- Ti5Bi (Cmmm): ML-DFT-r2SCAN cohesive energy per atom with spin-orbit coupling (SOC) 4.24 eV per atom
- Sc2HfAg3 (P4/mmm): ML-DFT-r2SCAN imaginary part of the dielectric constant due to interband transitions at 1 eV 18.7
- Li4HfSe4 (C2/m): ML-r2SCAN shifted to the HSE06 gap linear absorption coefficient (direct transitions, 589 nm) 1.5 per μm
- CeAuSi (P4mm), (111) facet: ML-DFT-r2SCAN isotropic part of the surface stress tensor (positive for tension) 0.55 N/m